None of the values below was calculated or measured; each is a machine-learned estimate of what the named method would yield. Some random noise has been added.

We report the ML-estimated DFT-HSE06 binding energy Eb (neutral pair from neutral constituents, positive if bound) for Au on N's site next to interstitial Cl in Si2N2O (Cmc21) as 3.1 eV.
The ML-estimated DFT-HSE06 number for the E_bind for neutral pair from neutral constituents (positive = bound) of As on the N site adjacent to a Si vacancy in sinoite (disilicon dinitride oxide) is 6.89 eV.
If ML-estimated DFT-HSE06 is used for the B-Mn pair (B$_\text{Ge}$–Mn$_\text{Si}$) in zinc-blende SiGe (F$\bar{4}$3m, ordered mixed crystal), the resulting binding energy (positive if they attract) (between neutral defects) is 0.5 eV.
The ML-estimated DFT-HSE06 value of the overall cluster binding energy (all species neutral, positive when more stable than the fully separated parts) for a single B2Te2V defect in Si is about 7.5 eV.
In the ML-estimated DFT-HSE06 description of the complex formed by substitutional Re and an interstitial Na atom in diamond-cubic Ge, the binding energy (positive if they attract) (between neutral defects) is 1.7 eV.
